Estimates, from a fitted model

Each compound, then its ML-estimated band-gap energy [electronvolts]
Mg0.48Cd0.52O: 3.57
F-43m ZnSe0.8O0.2: 2.29
Cs2Zn(SeO3)2: 5.02
Fe0.8Cd0.2N2C2S2: 3.24
P6_322 Si0.97Ge0.03O2: 8.40
C4.85N0.15H4S4Br2: 1.77
Zn0.85Mn0.15Se: 2.79
W0.7Mo0.3O2: 0.87
Nb2Pb0.06Sn1.94O7: 2.48
Eu3H10AsI: 2.15
Mg2SbN3: 2.76
LaIn3N4: 1.42
CoAl2Nb0.3Cr2.7S8: 0.74
Ni4.2Mg2.8Si6Cl2O18: 4.48
K3Ga3Sb7Se20: 1.63
Te3V2O11: 2.24
V3S2BrO11: 2.05
I4_1/a KIn3P2S10: 2.93
Ca3GeTe5: 0.97
CeIn2Si4Ir4: 0.29
I-42m SrIr4Sb2Ge4: 0.39
Ba3Ag2O4: 2.81
Pr3TeCl3O6: 3.58
GaSb0.98P0.02: 0.69
CaIn2S3.9Te0.1: 2.52
Ag2Se4GeMg: 1.85
Rb3GdBr6: 4.67
Cs0.85Rb0.15NdS2: 3.59
P2_1/c Dy2NiSiO6: 3.95
Hf2CoNiSn2: 0.34
Si6As: 1.02
P6_3mc CdS0.64Se0.36: 2.08